A fitted model's guesses for materials that may not exist.

SrCaAgF<sub>5</sub> (P4/nmm), at T = 300 K | ML-r2SCAN meta-GGA | isotopically pure lattice thermal conductivity: 1.9 W m⁻¹ K⁻¹
BaCaTi2O6 (Pmc21), at 300 K | ML-r2SCAN meta-GGA | isotopically pure lattice thermal conductivity: 3.0 W m⁻¹ K⁻¹
Ge<sub>2</sub>TeSe (Pmc2<sub>1</sub>) | ML-r2SCAN meta-GGA | lattice contribution to the thermal conductivity at 300 K (directional average, single isotope per element, r2SCAN + BTE): 1.8 W m⁻¹ K⁻¹
K3SbS4 (Pnma), at 300 K | ML-r²SCAN+rVV10 | isotopically pure lattice thermal conductivity: 0.4 W m⁻¹ K⁻¹
CdSiP<sub>2</sub> (Pna2<sub>1</sub>), at T = 300 K | ML-r²SCAN+rVV10 | isotopically pure lattice thermal conductivity: 12 W m⁻¹ K⁻¹
Ca<sub>3</sub>Co<sub>3</sub>TeSe<sub>3</sub>S<sub>2</sub> (C2/m), at T = 300 K | ML-r²SCAN+rVV10 | isotopically pure lattice thermal conductivity: 2.3 W m⁻¹ K⁻¹
InAl<sub>3</sub>P<sub>4</sub> (I-42m), temperature: 300 | ML-r2SCAN meta-GGA | lattice contribution to the thermal conductivity at 300 K (directional average, single isotope per element, r2SCAN + BTE): 32 W m⁻¹ K⁻¹
Ca<sub>2</sub>La<sub>3</sub>YTe<sub>2</sub>Se<sub>6</sub> (Cc) | ML-r²SCAN+rVV10 | lattice contribution to the thermal conductivity at 300 K (directional average, single isotope per element, r2SCAN + BTE): 1.3 W m⁻¹ K⁻¹
CsLu<sub>2</sub>CuSe<sub>4</sub> (Cmcm), temperature: 300 | ML-r2SCAN meta-GGA | lattice contribution to the thermal conductivity at 300 K (directional average, single isotope per element, r2SCAN + BTE): 2.1 W m⁻¹ K⁻¹
Ga4SiO8 (C2/m) | ML-r2SCAN meta-GGA | lattice contribution to the thermal conductivity at 300 K (directional average, single isotope per element, r2SCAN + BTE): 12 W m⁻¹ K⁻¹
Y4MnOSe6 (P63mc), at 300 K | ML-r2SCAN meta-GGA | isotopically pure lattice thermal conductivity: 0.6 W m⁻¹ K⁻¹
Ba<sub>6</sub>Ra<sub>3</sub>Pb<sub>3</sub>Cu<sub>6</sub>Sn<sub>6</sub>Sb<sub>2</sub>S<sub>32</sub> (R3), temperature: 300 | ML-r2SCAN meta-GGA | lattice contribution to the thermal conductivity at 300 K (directional average, single isotope per element, r2SCAN + BTE): 0.4 W m⁻¹ K⁻¹
BaCaMgAs<sub>2</sub> (Cmc2<sub>1</sub>), at T = 300 K | ML-r²SCAN+rVV10 | isotopically pure lattice thermal conductivity: 2.6 W m⁻¹ K⁻¹
CaRu<sub>2</sub>O<sub>6</sub> (P321), at T = 300 K | ML-r2SCAN meta-GGA | isotopically pure lattice thermal conductivity: 8 W m⁻¹ K⁻¹
BiMgO<sub>3</sub> (P2<sub>1</sub>/c) | ML-r2SCAN meta-GGA | lattice contribution to the thermal conductivity at 300 K (directional average, single isotope per element, r2SCAN + BTE): 2.6 W m⁻¹ K⁻¹
zinc-blende ZnPo | ML-r2SCAN meta-GGA | lattice contribution to the thermal conductivity at 300 K (directional average, single isotope per element, r2SCAN + BTE): 11 W m⁻¹ K⁻¹